{"compound": "C12H15ClO3S", "space_group": "C2", "method": "ML-r²SCANh", "remark": "without LO-TO splitting", "top zone-centre optical mode [cm^-1]": 3149}
{"compound": "Ba4InTaO8", "space_group": "Cmmm", "method": "ML-r2SCAN", "remark": "without LO-TO splitting", "top zone-centre optical mode [cm^-1]": 772}
{"compound": "SrPd(SO4)2", "space_group": "R-3", "method": "ML-r²SCAN+U", "remark": "without LO-TO splitting", "top zone-centre optical mode [cm^-1]": 1212}
{"compound": "MnGaAlSe4", "space_group": "I-4", "method": "ML-r²SCAN+rVV10", "remark": "without LO-TO splitting", "top zone-centre optical mode [cm^-1]": 359}
{"compound": "Ti3SnC16O16", "space_group": "Pm", "method": "ML-r²SCAN+rVV10", "remark": "without LO-TO splitting", "top zone-centre optical mode [cm^-1]": 2108}
{"compound": "KBa3RuO6", "space_group": "R-3c", "method": "ML-r²SCAN+U", "remark": "without LO-TO splitting", "top zone-centre optical mode [cm^-1]": 604}
{"compound": "SrLa3Y3HfO12", "space_group": "P1", "method": "ML-r2SCAN", "remark": "without LO-TO splitting", "top zone-centre optical mode [cm^-1]": 656}
{"compound": "Co2InSnO6", "space_group": "R3", "method": "ML-r²SCAN+U", "remark": "without LO-TO splitting", "top zone-centre optical mode [cm^-1]": 657}
{"compound": "Ba2FeMo3F2", "space_group": "R-3c", "method": "ML-r2SCAN", "remark": "without LO-TO splitting", "top zone-centre optical mode [cm^-1]": 330}
{"compound": "Li(O2)4", "space_group": "R-3m", "method": "ML-r2SCAN", "remark": "without LO-TO splitting", "top zone-centre optical mode [cm^-1]": 1615}
{"compound": "CaSb2O3(PO4)2", "space_group": "C2/c", "method": "ML-r2SCAN", "remark": "without LO-TO splitting", "top zone-centre optical mode [cm^-1]": 1158}
{"compound": "CdMn3S4", "space_group": "P-43m", "method": "ML-r2SCAN", "remark": "without LO-TO splitting", "top zone-centre optical mode [cm^-1]": 302}
{"compound": "CuNb2Te4", "space_group": "P21/m", "method": "ML-r2SCAN", "remark": "without LO-TO splitting", "top zone-centre optical mode [cm^-1]": 243}
{"compound": "CaWTiNbO6", "space_group": "R3", "method": "ML-HSE06", "remark": "without LO-TO splitting", "top zone-centre optical mode [cm^-1]": 735}
{"compound": "Mg15PtS16", "space_group": "Im-3m", "method": "ML-r2SCAN", "remark": "without LO-TO splitting", "top zone-centre optical mode [cm^-1]": 364}
{"compound": "Cu4TeSe5", "space_group": "Pmmn", "method": "ML-r2SCAN", "remark": "without LO-TO splitting", "top zone-centre optical mode [cm^-1]": 228}